Estimated by a model fitted to DFT

[ML-estimated HSE06] polar orthorhombic HfO2 (Pca21), nearest-neighbour pair of Si at a site normally held by Hf and Lu on the Hf sublattice (remark: shallow levels aren't counted): transition level below conduction band (+1/0) = 5.46 eV
[ML-predicted HSE06] 4H-carborundum, Pd on the Si site complexed with vanadium on the C site (remark: shallow levels aren't counted): transition level below conduction band (+3/+2) = 3.13 eV